Estimates for ideal, clean interfaces

crystal  functional  remark  work of separation W<sub>sep</sub> [J m-2]
Fm-3m NbC(100) on P63/mmc BaAgP(10-10)  ML-r2SCAN+rVV10  this method failed a lab check: work of separation  0.88
HfIr3(110) (Pm-3m)/thallium hexachloroplatinate (110) (Fm-3m) stack  ML-r2SCAN+rVV10  this method failed a lab check: work of separation  1.87
PdCu<sub>3</sub>(100) deposited on NdGa<sub>2</sub>(10-12)  ML-r2SCAN+rVV10  -  2.92
Al<sub>4</sub>CO<sub>4</sub>(110) deposited on Na<sub>3</sub>As(10-10)  ML-r2SCAN+rVV10  -  1.49
Sr(111) on Ti-terminated Ti<sub>5</sub>Si<sub>3</sub>(10−11)  ML-r2SCAN+rVV10  this method has passed no lab check, and failed one on pairs that react  1.75
CuAu(101) on VSi2(0001) (C40 structure)  ML-r2SCAN+rVV10  this method has passed no lab check, and failed one on pairs that react  2.91
Fd-3m ScNi2(100) on I41/a SrMoO4(001)  ML-r2SCAN+rVV10  this method failed a lab check: work of separation  1.46
Hf(0001) deposited on Mg<sub>2</sub>Ge(111)  ML-r2SCAN+rVV10  this method failed a lab check: work of separation  1.72